Estimates, from a fitted model

# ML-estimated C13 [GPa]; ML-estimated rigidity modulus [GPa]; ML-estimated bulk modulus [GPa]
intermetallic MgAl2: 38.1, 27.6, 62
aluminum scandium nitride (Al0.69Sc0.31N): 126, 95, 165
Fe5Ge2: 84, 57, 139
V2MnSeO6 [R-3, No. 148]: 52, 34.1, 74
NdGeIn5: 41.9, 19.6, 54
Ce0.03Nb0.97Sn1.97: 60, 48.9, 98
intermetallic PrIn5Ir: 54, 42.9, 80